Output of a DFT surrogate for possibly hypothetical materials (not simulated directly).

formula; symmetry; system; theory; remark; result
ZnIn2Se4(100)/ZnGa2S4(100); -; -; ML-r²SCAN+rVV10 with HSE06 band edges; -; valence offset (film less substrate) 0.74 eV
As2K2Sn; Ibam; -; ML-r²SCAN+rVV10; -; hole mass 1.34 m_e
CuGaS4Zn2; I-42m; Cr dopant on a Cu site (Cr_{Cu}); ML-r²SCAN with HSE06 band edges; further charges may be stable; transition level above valence band (+1/0) 1.44 eV
TaB(001) contact on SrSiO3(10-1); -; -; ML-r²SCAN+rVV10 with HSE06 band edges; this method failed a lab check; electron barrier 1.47 eV